Q: What does ML-r2SCAN+rVV10 give for monolayer MoSSe (S side down) on VN(100)?
A: The work of separation without relaxation is 0.72 J m-2.

Task: estimate the ML-r2SCAN, quasi-harmonic to first order result for NiSn2Te3 [P21/m].
Answer: mean linear thermal expansion coefficient at 300 K from r2SCAN 18.3 ×10⁻⁶ K⁻¹

Q: What does ML-r2SCANh give for ordered Bi2Sn0.25Si1.75O7 [Cm, No. 8]?
A: The predicted E_g is 3.86 eV.

Task: estimate the ML-r2SCAN+rVV10 result for the WO3 (001)/Cu3Au (111) interface (remark: this method failed a lab check).
Answer: W_sep 0.73 J m-2

Task: estimate the ML-r2SCAN meta-GGA result for a (100)-oriented surface of KNaO [Pnma, No. 62].
Answer: E_vac − E_VBM 2.01 eV

Task: estimate the ML-r2SCAN meta-GGA result for Ca2LaPtO6 [P21/c].
Answer: bulk modulus K 130 GPa

Task: estimate the ML-r2SCAN+D3 result for a-Sb16Te33Se51 (at.%) (remark: a learned potential made the glass).
Answer: formation energy per atom 0.00 eV per atom

Task: estimate the ML-r2SCAN+rVV10 result for a (100)-oriented surface of Sn3Ga3Mg2Pr4Sb11 [Cmm2, No. 35].
Answer: surface energy γ 0.74 J m-2